Rough figures, taken from calculations and perturbed at random.

Going by approximate r2SCAN+rVV10 with HSE06 band edges, the φBp for tetragonal BaSrTi₂O₆(100) [perovskite (110)] covered by hexagonal Hf(0001) (remark: this method failed a lab check: a barrier's change between two metals on one substrate) should be about 2.62 eV.
Property: φBp; system: tetragonal Rb₂CaH₄(001) covered by rhombohedral NiS(112̄0) (remark: this method failed a lab check: a barrier's change between two metals on one substrate); approximate r2SCAN+rVV10 with HSE06 band edges value: 0.89 eV.
For a system consisting of a largely disordered Pb₃Be/amorphous ZrO₂ gate stack, with 4.5 interfacial O atoms per nm² (remark: a learned potential made the glass; doubtful), the approximate r2SCAN with HSE06 band edges φBp is 3.58 eV.
The φBp obtained with approximate r2SCAN with HSE06 band edges for an Er contact to CdTe(001) (remark: this method failed a lab check: a barrier's change between two contacts on one III–V crystal; this method failed a lab check: a barrier's change between two nitrides or other such compounds on Si or Ge; 4f levels left out) is 1.5 eV.
With exchange and correlation described by approximate r2SCAN with HSE06 band edges, the φBp for NiGa on AlGaAs2(001) (remark: this method failed a lab check: a barrier's change between two contacts on one III–V crystal; this method failed a lab check: a barrier's change between two nitrides or other such compounds on Si or Ge) is about 0.5 eV.
The approximate r2SCAN with HSE06 band edges result for the φBp of a PdZn contact to BeTe(001) (remark: this method failed its lab check) is about 0.5 eV.
The predicted φBp for crystalline WZrN2 on amorphous ZrO2 (remark: a learned potential made the glass; doubtful), using approximate r2SCAN with HSE06 band edges, is 3.78 eV.
The table lists the approximate r2SCAN+rVV10 with HSE06 band edges φBp for ε-GaSe(0001) covered by hexagonal Ti(0001) (remark: this method failed a lab check: a barrier's change between two metals on one substrate) as about -0.21 eV.
The approximate r2SCAN with HSE06 band edges prediction for the φBp of an IrGa contact to InAlAs₂(110) (remark: this method failed its lab check) is 1.16 eV.
